Estimated by a model fitted to DFT

The F_O-Zr_O complex in monoclinic ZrO2 was studied in estimated HSE06, where its binding energy (positive if they attract) (between neutral defects) equals 1.16 eV.

Interstitial Co next to a single Ga vacancy in β-Ga2O3 was studied in ML-estimated HSE06, where its binding energy (positive if they attract) (v_Ga(-3) + Co_i(+2) → v_Ga–Co_i(-1)) equals 3.99 eV.

The Li_Hf-Ti_Hf complex in m-HfO2 was studied in ML-estimated HSE06 (remark: shallow levels aren't counted), where its thermodynamic charge transition level (+1/0) from the valence band equals 0.67 eV.

Within ML-predicted HSE06, a single N atom replacing Ge as a nearest neighbour of interstitial Be in germanium is found to have a binding energy of the +1 complex of 2.26 eV.

Within ML-HSE06, Mo on Al's site next to interstitial Cu in corundum (Al2O3) (remark: shallow levels aren't counted) is found to have a +1/0 thermodynamic level below the CBM of 2.61 eV.

Within surrogate HSE06, Al on Sn's site next to Ti on Sn's site in rutile SnO2 is found to have a defect-pair binding energy for Al_Sn(0) + Ti_Sn(0) → Al_Sn–Ti_Sn(0) of 0.26 eV.

Within estimated HSE06, a complex of B at a Si site and Hf at a Si site in diamond cubic Si (Fd-3m) is found to have a binding energy (positive if they attract) (B_Si(-1) + Hf_Si(0) → B_Si–Hf_Si(-1)) of 0.34 eV.

Within ML-HSE06, Ti on Zn's site next to interstitial H in wurtzite ZnO is found to have a binding energy (positive if they attract) (Ti_Zn(+2) + H_i(+1) → Ti_Zn–H_i(+3)) of -0.92 eV.

Within estimated HSE06, Sn at a site normally held by In and Ta on the In sublattice side by side in CuAu-I ordered InGaAs2 (P-4m2) (an ordered alloy) (remark: shallow levels aren't counted) is found to have a ε(+2/+1) − E_V of 0.35 eV.

Within ML-estimated HSE06, a pair made of a Se atom occupying a P lattice site and a vanadium interstitial in zincblende indium(III) phosphide is found to have a binding energy (positive if they attract) (Se_P(+1) + vanadium_i(0) + e⁻ → Se_P–vanadium_i(0)) of 0.23 eV.

The +2 state of Fe interstitial in ZnTe (F-43m) (zinc-blende) was studied in ML-estimated r2SCAN, where its migration barrier equals 0.66 eV.

F substituting for C next to substitutional O on the C sublattice in 4H-SiC was studied in estimated HSE06, where its binding energy of the neutral pair equals 1.57 eV.

Within ML-HSE06, Ga on Mo's site next to a vacancy of S in 2H-MoS2 (P63/mmc) is found to have an energy released by the reaction Ga_Mo(-1) + v_S(0) → Ga_Mo–v_S(-1) of 0.85 eV.

Migration of interstitial Te in WS2 (P63/mmc) (bulk 2H, charge 0) was studied in ML-predicted r2SCAN, where its energy barrier for diffusion (excluding formation) equals 1.06 eV.

Within ML-HSE06, Se on O's site next to interstitial K in α-quartz SiO2 (P3221) is found to have a fixed-charge binding energy for Se_O(+1) + K_i(+1) → Se_O–K_i(+2) of -0.81 eV.

A complex of Ga replacing a Zn atom and Na at a Zn site in cubic ZnS was studied in ML-predicted HSE06, where its binding energy (positive if they attract) (Ga_Zn(+1) + Na_Zn(-1) → Ga_Zn–Na_Zn(0)) equals 0.54 eV.

Within ML-estimated HSE06, the P_Si-Fe_i complex in β-Si3N4 is found to have a binding energy of the neutral pair of 1.93 eV.

Within ML-estimated HSE06, a complex of N substituting for O and an O interstitial in Hf0.5Zr0.5O2 in hafnia's polar orthorhombic form, with Hf and Zr in alternate (001) planes (remark: shallow levels aren't counted) is found to have a transition level for +5/+3 relative to the VBM of 1.03 eV.

One Ag atom in place of a host Si atom with Ca at a site normally held by Ge as its nearest neighbour in zinc-blende SiGe (an ordered alloy) was studied in ML-predicted HSE06 (remark: shallow levels aren't counted), where its -1/-2 level relative to the VBM equals 0.79 eV.

Within ML-predicted HSE06, a complex of potassium at a strontium site and a silicon atom occupying an oxygen site in antiferrodistortive SrTiO3 is found to have an energy released by the reaction K_Sr(-1) + Si_O(-1) → K_Sr–Si_O(-2) of -0.17 eV.

Within surrogate HSE06, a complex of antimony on the carbon site and a hydrogen atom at an interstitial site in diamond is found to have a binding energy (attraction positive) for Sb_C(+1) + H_i(-1) → Sb_C–H_i(0) of 1.16 eV.

N on B's site next to Sc on B's site in bulk hexagonal BN was studied in estimated HSE06, where its energy lowering upon pairing, N_B(+2) + Sc_B(0) → N_B–Sc_B(+2) equals 1.31 eV.

Within estimated HSE06, substitutional Mn on the Si site adjacent to the Al-on-Si substitution in Si2N2O (Cmc21) is found to have a binding energy (positive if they attract) (Al_Si(-1) + Mn_Si(-1) → Al_Si–Mn_Si(-2)) of -0.59 eV.

The nearest-neighbour pair of Mo substituting for Sn and the La-on-Sn substitution in α-SnO was studied in estimated HSE06 (remark: shallow levels aren't counted), where its location of ε(+1/0) above the valence band edge equals 0.57 eV.

The nearest-neighbour configuration of one Fe atom in an interstitial position and one Te atom in place of a host O atom in InGaZnO4 (P2/m) (an ordered alloy) was studied in estimated HSE06, where its fixed-charge binding energy for Te_O(0) + Fe_i(+1) → Te_O–Fe_i(+1) equals 0.27 eV.

Within surrogate HSE, interstitial vanadium diffusion in zinc-blende aluminum arsenide (F-43m) (+3 charge state) is found to have a migration barrier of 1.47 eV.

Si on As's site next to Zn on B's site in zinc-blende BAs was studied in surrogate HSE06 (remark: shallow levels aren't counted), where its energy of the 0/-2 transition above the valence band top equals 0.94 eV.

S in place of one O atom paired with Zn replacing a Ti atom in rutile (TiO2) was studied in ML-estimated HSE06 (remark: shallow levels aren't counted), where its location of ε(+6/+4) above the valence band edge equals 0.71 eV.

Within surrogate HSE06, La on Be's site next to P on Be's site in wurtzite BeO (P63mc) is found to have a reaction energy gain for La_Be(-1) + P_Be(-1) → La_Be–P_Be(-2) of 2.96 eV.

Within ML-predicted HSE06, the nearest-neighbour configuration of Zr occupying one Zn site and the Cd-on-Zn substitution in zinc-blende ZnSe (F-43m) is found to have a binding energy (Fermi level at the valence band's top) of 0.11 eV.

The complex formed by the vanadium interstitial and an iron dopant on a cerium site in fluorite ceria was studied in ML-predicted HSE06 (remark: shallow levels aren't counted), where its transition level ε(0/+) measured from the VBM equals 2.52 eV.

Strontium hopping via vacancies in GaSb (F-43m) (zinc-blende, on Ga's site, paired with a vacancy of Ga, charge -2) was studied in ML-estimated r2SCAN, where its hopping barrier for long-range diffusion equals 2.17 eV.